Surrogate-model predictions for materials that may not exist (not calculations).

Calculations on Er₂Pt deposited on diamond(111) with ML-r²SCAN with HSE06 band edges (remark: this method failed a lab check; 4f levels left out) yield an n-type Schottky barrier of 4.16 eV.
Calculations on Mo₂N deposited on ZnO(10-10) with ML-r²SCAN with HSE06 band edges (remark: this method failed a lab check) yield an n-type Schottky barrier of 0.01 eV.
Calculations on Zr₅Si₃ deposited on Ge(111) with ML-r²SCAN with HSE06 band edges (remark: this method failed a lab check) yield an n-type Schottky barrier of 0.52 eV.
Calculations on Sr5Si3 on c-BN(110) with ML-r²SCAN with HSE06 band edges (remark: this method failed a lab check) yield an n-type Schottky barrier of 1.92 eV.
Calculations on VPt on c-BN(110) with ML-r²SCAN with HSE06 band edges (remark: this method failed a lab check) yield an n-type Schottky barrier of 3.21 eV.
With ML-r²SCAN with HSE06 band edges, we obtain for BePd on GaP(001) (remark: this method failed a lab check) an n-type Schottky barrier of 1.24 eV.
Calculations on VCoSi on β-Ga2O3(100) with ML-r²SCAN with HSE06 band edges (remark: this method failed a lab check) yield an n-type Schottky barrier of 0.29 eV.
Calculations on PtSn2 on ZnSe(001) with ML-r²SCAN with HSE06 band edges (remark: this method failed a lab check) yield an n-type Schottky barrier of 1.15 eV.
With ML-r²SCAN with HSE06 band edges, we obtain for Y₃Au₂ deposited on InGaP₂(110) (remark: this method failed a lab check) an n-type Schottky barrier of 0.73 eV.
With ML-r²SCAN with HSE06 band edges, we obtain for NbPtSi deposited on 4H-SiC(0001) (remark: this method failed a lab check) an n-type Schottky barrier of 1.58 eV.
Calculations on TaNi₃ deposited on c-BN(110) with ML-r²SCAN with HSE06 band edges (remark: this method failed a lab check) yield an n-type Schottky barrier of 3.03 eV.
Calculations on Zr₅Pb₃ deposited on H-terminated diamond(110) with ML-r²SCAN with HSE06 band edges (remark: this method failed a lab check) yield an n-type Schottky barrier of 4.91 eV.